Predictions of a model fitted to DFT for real and hypothetical materials.

Compound	Symmetry	Method	m$_e$* in the ab plane [m_e]
Rb$_2$AuF$_6$	P4$_2$/mnm	ML-r2SCAN+U	15.3
Mn3As4O6F6	R3m	ML-r2SCAN+U	0.96
K$_3$ReH$_8$	I-42m	ML-r²SCAN	1.67
NaLiAlH5	P4/mmm	ML-r²SCAN	0.44
K$_4$RuO$_4$	I4/m	ML-r²SCAN	23.9
FrBr$_2$	I4/mmm	ML-r2SCAN+rVV10	7.0
erbium disilicate (Er$_2$Si$_2$O$_7$)	P4$_1$2$_1$2	ML-r²SCAN	0.52
KYCr$_2$O$_8$	P-3m1	ML-r²SCAN	1.57
Cs2OsBrCl5	I4mm	ML-r2SCAN+rVV10	16.2
Al$_{16}$H$_8$O$_{10}$P$_2$	I4$_1$22	ML-r2SCAN+rVV10	1.37
Na$_4$Si$_2$Ge$_3$O$_{12}$	R-3c	ML-r²SCAN	0.43
RbNa$_4$Be$_4$H$_{12}$AuBr$_4$	R32	ML-r2SCAN+rVV10	1.30
MgMoO4	I41/a	ML-r²SCAN	2.24
SrCo(SeO$_4$)$_2$	R-3	ML-r2SCAN+U	0.49
tetragonal FeIrNb2Sb2	I-42d	ML-r²SCAN	0.76
Al$_2$SnAs$_2$	P3	ML-r2SCAN+rVV10	0.38